Estimates for ideal, clean interfaces

We ran ML-estimated r2SCAN+rVV10 on the Rh₂P (100) [Fm3̄m]/RbLaO₂ (101̄4) [R3̄m] interface (remark: this method failed a lab check: work of separation) and found that its W_sep is 1.3 J m⁻². We ran ML-estimated r2SCAN+rVV10 on the Zr₅Al₃C (101̄1) [P6₃/mcm]/CsF (110) [Fm3̄m] interface (remark: this method failed a lab check: work of separation) and found that its W_sep is 1 J m⁻². When the BaSiF₆ (101̄0) [R3̄m]/BaGeF₆ (101̄0) [R3̄m] interface is calculated with ML-estimated r2SCAN+rVV10, the W_sep is 1 J m⁻². When the Ni₂Si (100) [Pnma]/PtGe (011) [Pnma] interface is calculated with ML-estimated r2SCAN+rVV10, the W_sep is 2.7 J m⁻². When P63/mmc Ta2AlC(0001) on P6/mmm YCu5(11-21) is calculated with ML-estimated r2SCAN+rVV10, the W_sep is 4.1 J m⁻². We ran ML-estimated r2SCAN+rVV10 on I4/m Ti4O5(100) on Fm-3m SrS(100) (remark: this method failed a lab check: work of separation) and found that its W_sep is 1 J m⁻². We ran ML-estimated r2SCAN+rVV10 on P63/mmc WSe2(0001) on Fm-3m MgSe(100) and found that its W_sep is 0.3 J m⁻². We ran ML-estimated r2SCAN+rVV10 on Pmn21 Cu2ZnSiS4(010) on Immm Li2PdO2(001) and found that its W_sep is 0.4 J m⁻². We ran ML-estimated r2SCAN+rVV10 on the TaB₂ (101̄1) [P6/mmm]/GaSb (110) [F4̄3m] interface (remark: this method failed a lab check: work of separation) and found that its W_sep is 1.2 J m⁻². When the Zr₂Ni (101) [I4/mcm]/W (100) [Im3̄m] interface is calculated with ML-estimated r2SCAN+rVV10, the W_sep is 5.2 J m⁻². We ran ML-estimated r2SCAN+rVV10 on TeO₂ (101) (paratellurite structure) with a Ga (010) overlayer (remark: this method failed a lab check: a work of adhesion's change between two substrates) and found that its W_sep is 0.6 J m⁻². When Fm-3m CdO(100) on Fm-3m CaO(100) is calculated with ML-estimated r2SCAN+rVV10, the W_sep is 2 J m⁻².